Machine-learning estimates, not calculations

| Formula | System | Method | Remark | 0/-4 ionization level above the VBM [eV] |
|---|---|---|---|---|
| monoclinic HfO2 | beryllium in place of one hafnium atom paired with carbon substituting for oxygen | surrogate HSE06 | shallow levels aren't counted | 4 |